A fitted model's guesses for known or invented materials (not simulated directly).

[ML-r2SCAN meta-GGA] Li in Cu at 450 K: ΔG_seg (bulk → GB) = -0.26 eV
[ML-r2SCAN meta-GGA] selenium in tantalum at 700 K: ΔG_seg (bulk → GB) = -1.67 eV
[ML-r2SCAN meta-GGA] aluminum in tantalum at 550 K: ΔG_seg (bulk → GB) = -0.62 eV
[ML-r2SCAN meta-GGA] hafnium in silver at 550 K: ΔG_seg (bulk → GB) = -0.10 eV
[ML-r2SCAN meta-GGA] germanium in nickel at 400 K: ΔG_seg (bulk → GB) = -0.39 eV
[ML-r2SCAN meta-GGA] K in Ag at 650 K: ΔG_seg (bulk → GB) = -0.81 eV
[ML-r2SCAN meta-GGA] thallium in silver at 550 K: ΔG_seg (bulk → GB) = -0.25 eV
[ML-r2SCAN meta-GGA] Mo solute in hcp Co at 500 K: ΔG_seg (bulk → GB) = -0.25 eV
[ML-r2SCAN meta-GGA] lithium in tungsten at 650 K: ΔG_seg (bulk → GB) = -0.82 eV
[ML-r2SCAN meta-GGA] Pd in Au at 500 K: ΔG_seg (bulk → GB) = -0.05 eV
[ML-r2SCAN meta-GGA] chlorine in aluminum at 500 K: ΔG_seg (bulk → GB) = -1.42 eV
[ML-r2SCAN meta-GGA] tin in gold at 600 K: ΔG_seg (bulk → GB) = -0.33 eV
[ML-r2SCAN meta-GGA] palladium in iridium at 550 K: ΔG_seg (bulk → GB) = -0.34 eV
[ML-r2SCAN meta-GGA] Ir in Ni at 550 K: ΔG_seg (bulk → GB) = -0.21 eV
[ML-r2SCAN meta-GGA] iridium in gold at 750 K: ΔG_seg (bulk → GB) = -0.06 eV
[ML-r2SCAN meta-GGA] zirconium in aluminum at 900 K: ΔG_seg (bulk → GB) = -0.42 eV
[ML-r2SCAN meta-GGA] lithium in silver at 800 K: ΔG_seg (bulk → GB) = -0.09 eV
[ML-r2SCAN meta-GGA] Cd in Cu at 650 K: ΔG_seg (bulk → GB) = -0.50 eV
[ML-r2SCAN meta-GGA] nitrogen in platinum at 450 K: ΔG_seg (bulk → GB) = -0.43 eV
[ML-r2SCAN meta-GGA] fluorine in titanium at 600 K: ΔG_seg (bulk → GB) = -0.17 eV
[ML-r2SCAN meta-GGA] F solute in hcp Co at 850 K: ΔG_seg (bulk → GB) = -1.10 eV
[ML-r2SCAN meta-GGA] arsenic in gold at 900 K: ΔG_seg (bulk → GB) = -0.37 eV
[ML-r2SCAN meta-GGA] Ca in Ti at 750 K: ΔG_seg (bulk → GB) = -0.31 eV
[ML-r2SCAN meta-GGA] Ge in Ni at 650 K: ΔG_seg (bulk → GB) = -0.37 eV
[ML-r2SCAN meta-GGA] scandium in iridium at 400 K: ΔG_seg (bulk → GB) = -0.69 eV
[ML-r2SCAN meta-GGA] tantalum in aluminum at 700 K: ΔG_seg (bulk → GB) = -0.31 eV
[ML-r2SCAN meta-GGA] vanadium in aluminum at 750 K: ΔG_seg (bulk → GB) = -0.22 eV
[ML-r2SCAN meta-GGA] fluorine in cobalt at 500 K: ΔG_seg (bulk → GB) = -1.31 eV
[ML-r2SCAN meta-GGA] beryllium in aluminum at 800 K: ΔG_seg (bulk → GB) = -0.37 eV
[ML-r2SCAN meta-GGA] indium in aluminum at 500 K: ΔG_seg (bulk → GB) = -0.51 eV
[ML-r2SCAN meta-GGA] chlorine in silver at 650 K: ΔG_seg (bulk → GB) = -0.49 eV
[ML-r2SCAN meta-GGA] selenium in aluminum at 500 K: ΔG_seg (bulk → GB) = -0.92 eV